Learned estimates of DFT results for real and hypothetical materials

rhombohedral Na4ScLa3S8 in R-3m | ML-HSE06 hybrid DFT | estimated band gap 3.19 eV
monoclinic CaTa4O8 in Cm, neutral V_O defect, μ_O at the O-rich limit | ML-r2SCAN meta-GGA | formation energy 5.93 eV
Ca-terminated CaTiO3(010) with a Zn(0001) overlayer | ML-r2SCAN+rVV10 with HSE06 band edges | electron barrier 0.92 eV
orthorhombic BaCdGeTe4 in Ama2, diffusion of interstitial Ba, ion charge: 1, path: the easiest | ML-HSE06 on a learned potential's paths | migration barrier 0.75 eV